ML-r2SCAN+rVV10 gives amorphous Sn84In16 oxide (remark: a learned potential made the glass) a Young's modulus of 126 GPa.
ML-r2SCAN+rVV10 predicts that amorphous Si65Al19B10Zr6 oxide (remark: a learned potential made the glass) has a Young's modulus of 67 GPa.
ML-r2SCAN+rVV10 gives amorphous Ti62N23Si15 oxide (remark: a learned potential made the glass) a Young's modulus of 86 GPa.
ML-r2SCAN+rVV10 gives amorphous Ge27Te52S21 (remark: a learned potential made the glass) a Young's modulus of 19.8 GPa.
ML-r2SCAN+rVV10 predicts that amorphous In71Hf16Zn13 oxide (remark: a learned potential made the glass) has a Young's modulus of 112 GPa.
ML-r2SCAN+rVV10 predicts that melt-quenched amorphous In₁₉Si₂₈Te₅₃ (at.%) (remark: a learned potential made the glass) has a Young's modulus of 25.1 GPa.
ML-r2SCAN+rVV10 gives melt-quenched amorphous Fe₃₉Si₄₄N₁₇ (at.%, ρ = 1.806 g/cm³) (remark: a learned potential made the glass) a Young's modulus of 126 GPa.
ML-r2SCAN+rVV10 gives amorphous Pb71B23Te4Bi2 oxide (remark: a learned potential made the glass) a Young's modulus of 31.6 GPa.
ML-r2SCAN+rVV10 gives a-La₆₁Ta₁₆C₂₃ (at.%, ρ = 2.342 g/cm³) (remark: a learned potential made the glass) a Young's modulus of 50.3 GPa.
ML-r2SCAN+rVV10 predicts that amorphous Ni96Si4 oxynitride with 48% N (remark: a learned potential made the glass) has a Young's modulus of 108 GPa.
ML-r2SCAN+rVV10 predicts that melt-quenched amorphous HfO₂–Sc₂O₃–Al₂O₃–Ta₂O₅ (67.5 mol% HfO₂, 14.6 mol% Sc₂O₃, 10.6 mol% Al₂O₃, 7.3 mol% Ta₂O₅) (remark: a learned potential made the glass) has a Young's modulus of 142 GPa.
ML-r2SCAN+rVV10 predicts that melt-quenched amorphous Ga₂₆Ag₇Te₄₃Se₂₄ (at.%) (remark: a learned potential made the glass) has a Young's modulus of 28.0 GPa.
ML-r2SCAN+rVV10 gives melt-quenched amorphous Al₂O₃-La₂O₃-Y₂O₃ (molar ratio 45:38:17) (remark: a learned potential made the glass) a Young's modulus of 98 GPa.
ML-r2SCAN+rVV10 gives melt-quenched amorphous In₁₂Si₃₆Se₅₂ (at.%) (remark: a learned potential made the glass) a Young's modulus of 28.0 GPa.
ML-r2SCAN+rVV10 predicts that melt-quenched amorphous In₁₈Te₅₂S₃₀ (at.%) (remark: a learned potential made the glass) has a Young's modulus of 24.4 GPa.
ML-r2SCAN+rVV10 gives melt-quenched amorphous TiO₂–Ga₂O₃–Ta₂O₅ (77.3 mol% TiO₂, 17.2 mol% Ga₂O₃, 5.5 mol% Ta₂O₅) (remark: a learned potential made the glass) a Young's modulus of 115 GPa.
ML-r2SCAN+rVV10 predicts that melt-quenched amorphous Y₂O₃–TiO₂–ZrO₂ (30.7 mol% Y₂O₃, 41.8 mol% TiO₂, 27.5 mol% ZrO₂) (remark: a learned potential made the glass) has a Young's modulus of 123 GPa.
ML-r2SCAN+rVV10 gives melt-quenched amorphous TiO₂-ZrO₂ (molar ratio 67:33) (remark: a learned potential made the glass) a Young's modulus of 130 GPa.
ML-DFT (r2SCAN) predicts that a-Fe₇₁Co₅B₂₄ (at.%) (remark: a learned potential made the glass; the modulus is about 15% above a fully relaxed glass's) has a Young's modulus of 187 GPa.
ML-r2SCAN+rVV10 predicts that melt-quenched amorphous HfO₂–Y₂O₃–La₂O₃–Al₂O₃ (62.1 mol% HfO₂, 20.7 mol% Y₂O₃, 15.9 mol% La₂O₃, 1.4 mol% Al₂O₃) (remark: a learned potential made the glass) has a Young's modulus of 116 GPa.
ML-r2SCAN+rVV10 gives melt-quenched amorphous TiO₂-HfO₂ (molar ratio 80:20) (remark: a learned potential made the glass) a Young's modulus of 130 GPa.
ML-r2SCAN+rVV10 predicts that melt-quenched amorphous B₂O₃–Al₂O₃–ZnO (60.5 mol% B₂O₃, 14.9 mol% Al₂O₃, 24.6 mol% ZnO) (remark: a learned potential made the glass) has a Young's modulus of 51.6 GPa.
ML-r2SCAN+rVV10 predicts that a-Ba₇₉Si₂₁ (at.%, ρ = 1.886 g/cm³) (remark: a learned potential made the glass) has a Young's modulus of 19.0 GPa.
ML-r2SCAN+rVV10 predicts that melt-quenched amorphous ZrO₂–SiO₂–La₂O₃–Ta₂O₅ (46.2 mol% ZrO₂, 38.2 mol% SiO₂, 8.7 mol% La₂O₃, 6.9 mol% Ta₂O₅) (remark: a learned potential made the glass) has a Young's modulus of 94 GPa.
ML-r2SCAN+rVV10 gives melt-quenched amorphous HfO₂–CaO–P₂O₅–ZrO₂ (67.4 mol% HfO₂, 26.9 mol% CaO, 3.6 mol% P₂O₅, 2.1 mol% ZrO₂) (remark: a learned potential made the glass) a Young's modulus of 114 GPa.
ML-r2SCAN+rVV10 gives melt-quenched amorphous HfO₂–SiO₂–Al₂O₃ (51.4 mol% HfO₂, 39.3 mol% SiO₂, 9.3 mol% Al₂O₃) (remark: a learned potential made the glass) a Young's modulus of 108 GPa.
ML-r2SCAN+rVV10 predicts that amorphous C62Si15H19O4 at 2.405 g/cm³ (remark: a learned potential made the glass) has a Young's modulus of 200 GPa.
ML-r2SCAN+rVV10 predicts that melt-quenched amorphous Ti₅₂Sb₄₈ (at.%) (remark: a learned potential made the glass) has a Young's modulus of 71 GPa.
ML-r2SCAN+rVV10 predicts that amorphous Lu57Zr24Hf19 oxide (remark: a learned potential made the glass) has a Young's modulus of 131 GPa.
ML-r2SCAN+rVV10 gives melt-quenched amorphous B₁₀H₁₅N₄₈Si₂₇ (ρ = 1.827 g/cm³) (remark: a learned potential made the glass) a Young's modulus of 98 GPa.
ML-r2SCAN+rVV10 gives melt-quenched amorphous Al₂O₃–SiO₂–B₂O₃–TiO₂ (24.8 mol% Al₂O₃, 49.7 mol% SiO₂, 9.4 mol% B₂O₃, 16.1 mol% TiO₂) (remark: a learned potential made the glass) a Young's modulus of 79 GPa.
ML-DFT (r2SCAN) gives a-Fe₇₄Ge₁₀B₁₆ (at.%) (remark: a learned potential made the glass; the modulus is about 15% above a fully relaxed glass's) a Young's modulus of 153 GPa.